Machine-learning estimates, not calculations

monoclinic HfO2 (space group P21/c, No. 14), O–P complex (O_i–P_Hf); ML-HSE; binding energy Eb for EF at midgap (positive = bound): 1.37 eV
3C-SiC (space group F-43m, No. 216), vacancy-mediated O diffusion on the C sublattice, q=-2; ML-predicted r²SCAN; migration barrier: 3.84 eV